RuPtGaSi (Pmmm) was studied in ML-r2SCAN meta-GGA, where its Θ_D equals 313 K.
Within ML-r²SCAN+U, Sr3MnSn2O9 (P-3m1) is found to have a Θ_D of 582 K.